Formula  Space group  Case  Functional  Remark  Result
MoO3  P21/c  Ge on Mo's site  ML-r2SCAN, against HSE06's band edges  -  defect's deepest level, from the nearer band edge 1.27 eV
rhombohedral InIr4Se3Y6  R3m, #160  -  ML-DFT (r2SCAN)  -  reflectance (dip in reflectance) 36.2 %
orthorhombic Ba6CaMg5  Immm, #71  -  ML-DFT (r2SCAN)  -  mean interband ε2 from 800 to 2500 nm 25.5
amorphous silicon-carbon (43 at.% Si and 57 at.% C, density 2.547 g/cm³)  -  -  ML-r2SCAN+rVV10  a learned potential made the glass; the potential biases the coordination  mean coordination 3.7